ZrNi/GaN(0001) interface by ML-r2SCAN with HSE06 band edges (remark: this method failed a lab check) -> n-type Schottky barrier height 0.7 eV
VNi<sub>2</sub>Ga/Si(001) interface by ML-r2SCAN with HSE06 band edges (remark: this method failed a lab check) -> n-type Schottky barrier height 0.5 eV
ReB2 on AlN(0001) by ML-r2SCAN with HSE06 band edges (remark: this method failed a lab check) -> n-type Schottky barrier height 1.9 eV
VIr/CdS(0001) interface by ML-r2SCAN with HSE06 band edges (remark: this method failed a lab check) -> n-type Schottky barrier height 0.0 eV
CaPb<sub>3</sub>/Ge(111) interface by ML-r2SCAN with HSE06 band edges (remark: this method failed a lab check) -> n-type Schottky barrier height 0.5 eV
Ti3SiC2 on BAs(001) by ML-r2SCAN with HSE06 band edges (remark: this method failed a lab check) -> n-type Schottky barrier height 1.0 eV
IrSi on N-terminated diamond(110) by ML-r2SCAN with HSE06 band edges (remark: this method failed a lab check) -> n-type Schottky barrier height 2.5 eV
CoSi/4H-SiC(000-1) interface by ML-r2SCAN with HSE06 band edges (remark: this method failed a lab check) -> n-type Schottky barrier height 1.3 eV
AuPb<sub>2</sub>/AlGaN<sub>2</sub>(10-10) interface by ML-r2SCAN with HSE06 band edges (remark: this method failed a lab check) -> n-type Schottky barrier height 2.0 eV
Y<sub>2</sub>Au/GaSb(001) interface by ML-r2SCAN with HSE06 band edges (remark: this method failed a lab check) -> n-type Schottky barrier height 0.0 eV
Zr3Ir on Si(001), with segregated Pd by ML-r2SCAN with HSE06 band edges (remark: this method failed a lab check) -> n-type Schottky barrier height 0.3 eV
CaPb3 on Si(110) by ML-r2SCAN with HSE06 band edges (remark: this method failed a lab check) -> n-type Schottky barrier height 0.6 eV
Sm on 4H-SiC(000-1) by ML-r2SCAN with HSE06 band edges (remark: this method failed a lab check; 4f levels left out) -> n-type Schottky barrier height 2.2 eV
Ru<sub>2</sub>Si/ZnO(10-10) interface by ML-r2SCAN with HSE06 band edges (remark: this method failed a lab check) -> n-type Schottky barrier height -0.1 eV
V<sub>4</sub>As<sub>3</sub>/ZnO(0001) interface by ML-r2SCAN with HSE06 band edges (remark: this method failed a lab check) -> n-type Schottky barrier height -0.5 eV
LaIr2 on AlGaSb2(001) by ML-r2SCAN with HSE06 band edges (remark: this method failed a lab check) -> n-type Schottky barrier height 0.3 eV
ZrCu<sub>5</sub>/AlGaN<sub>2</sub>(0001) interface by ML-r2SCAN with HSE06 band edges (remark: this method failed a lab check) -> n-type Schottky barrier height 1.5 eV
TaAl<sub>3</sub>/Si(001) interface, with Pt segregation by ML-r2SCAN with HSE06 band edges (remark: this method failed a lab check) -> n-type Schottky barrier height 0.5 eV
CoSi<sub>2</sub>/6H-SiC(0001) interface by ML-r2SCAN with HSE06 band edges (remark: this method failed a lab check) -> n-type Schottky barrier height 1.0 eV
HfSi<sub>2</sub>/O-terminated diamond(001) interface by ML-r2SCAN with HSE06 band edges (remark: this method failed a lab check) -> n-type Schottky barrier height 3.0 eV
BeCu/6H-SiC(0001) interface by ML-r2SCAN with HSE06 band edges (remark: this method failed a lab check) -> n-type Schottky barrier height 1.1 eV
ZrCr<sub>2</sub>/ZnSe(001) interface by ML-r2SCAN with HSE06 band edges (remark: this method failed a lab check) -> n-type Schottky barrier height 1.0 eV
WSi2 on α-Ga2O3(0001) by ML-r2SCAN with HSE06 band edges (remark: this method failed a lab check) -> n-type Schottky barrier height 0.6 eV
ZrZn<sub>2</sub>/AlN(000-1) interface by ML-r2SCAN with HSE06 band edges (remark: this method failed a lab check) -> n-type Schottky barrier height 2.8 eV
ScNi<sub>2</sub>Ga/c-BN(110) interface by ML-r2SCAN with HSE06 band edges (remark: this method failed a lab check) -> n-type Schottky barrier height 2.8 eV
MoPt<sub>2</sub>Si<sub>3</sub>/α-Ga<sub>2</sub>O<sub>3</sub>(0001) interface by ML-r2SCAN with HSE06 band edges (remark: this method failed a lab check) -> n-type Schottky barrier height 0.5 eV
Zr2Cu on 3C-SiC(110) by ML-r2SCAN with HSE06 band edges (remark: this method failed a lab check) -> n-type Schottky barrier height 0.4 eV
TiSi<sub>2</sub>/c-BN(110) interface by ML-r2SCAN with HSE06 band edges (remark: this method failed a lab check) -> n-type Schottky barrier height 2.9 eV
Nb3Au2 on GaN(000-1) by ML-r2SCAN with HSE06 band edges (remark: this method failed a lab check) -> n-type Schottky barrier height 1.0 eV
VP/AlN(000-1) interface by ML-r2SCAN with HSE06 band edges (remark: this method failed a lab check) -> n-type Schottky barrier height 2.0 eV
Co/N-terminated diamond(001) interface by ML-r2SCAN with HSE06 band edges (remark: this method failed a lab check) -> n-type Schottky barrier height 3.2 eV
ScNi<sub>2</sub>/CdSe(000-1) interface by ML-r2SCAN with HSE06 band edges (remark: this method failed a lab check) -> n-type Schottky barrier height -0.1 eV